Q: What does ML-r2SCAN on a learned potential's paths give for oxygen vacancy (V_O) diffusion in KLiHfO₃ (space group Cmcm) (ion charge: -2, path: the easiest)?
A: The migration barrier is 0.80 eV.

Q: What does ML-r2SCAN on a learned potential's paths give for boron vacancy (V_B) diffusion in ZrOsB (space group I4₁md) (path: the easiest)?
A: The migration barrier is 2.87 eV.